Machine-learning estimates, not calculations

Within ML-r2SCAN+rVV10, rhombohedral MgCN$_2$(01-12) covered by rhombohedral Ga$_2$O$_3$(10-11) is found to have a W$_{sep}$ of 0.97 J/m^2.